Predictions of a model fitted to DFT for possibly hypothetical materials

[ML-evGW0] SrGa6Ge4Se5 [Cm]: predicted band gap = 1.37 eV
[ML-DD-r²SCANH with spin-orbit coupling] TlAsO2 [Cc]: predicted band gap = 3.76 eV
[ML-G0W0 with spin-orbit coupling] Sr2CaZn4CdS8 [P2/m]: predicted band gap = 3.48 eV
[ML-HSE06] In15GaO24 [R-3]: predicted band gap = 2.69 eV